# A fitted model's guesses for known or invented materials (not calculations)

According to ML-r²SCAN+rVV10, amorphous La49Hf31Zr20 oxide (remark: a learned potential made the glass) has a density of 7.0 g/cm³.
According to ML-r²SCAN+rVV10, glassy Al19.9Si8.7Hf7.2W4O33.7N26.5 (remark: a learned potential made the glass) has a density of 5.2 g/cm³.